Machine-learning estimates, not calculations

{"compound": "GaAsO₄(011̄2) covered by CaO(100)", "method": "ML-predicted r2SCAN+rVV10", "W_sep [J/m^2]": 0.84}
{"compound": "Re(0001) on ZnTiO3(0001) (ilmenite structure)", "method": "ML-predicted r2SCAN+rVV10", "remark": "this method failed a lab check: a work of adhesion's change between two substrates", "W_sep [J/m^2]": 1.34}
{"compound": "TmNiSb(110) covered by Cu₂CdSiTe₄(103)", "method": "ML-predicted r2SCAN+rVV10", "W_sep [J/m^2]": 1.38}
{"compound": "Fm-3m DyH2(110) on Pbcn Mo2C(010)", "method": "ML-predicted r2SCAN+rVV10", "W_sep [J/m^2]": 2.81}